Estimates, from a fitted model

For each compound: ML-estimated Debye temperature Θ_D [K]; ML-estimated total thermal conductivity [W/(m K)]; ML-estimated polycrystalline Young's modulus [GPa]
La3ZrSiPd4, 187 3.91 72
Co5InP, 347 15.6 175
Fe0.85Co0.15Sb2S4, 242 1.33 47.3
CeZnSi3, 354 11.0 128
Hf0.54Zr0.46Fe2, 404 16.0 204
Sr3Re7, 216 11.7 136
CaCsAs, 172 1.29 28.1
Zn0.9Te2Au0.1 [P-3m1], 189 1.09 45.5
Ba2SrSb2, 164 1.36 36.3
Sc4LaP12, 446 3.38 129
Pd0.012Au0.138Cu0.15Te0.7, 184 0.98 54
LaGa2Pd5, 274 20.9 129
Cr3Sb7BrO13, 293 1.74 74
Tl0.05CdAg2Ge0.95Te4, 161 0.76 38.3
LaSn3Dy, 217 12.2 83
CaFe3.42Co0.58Al8, 517 15.0 175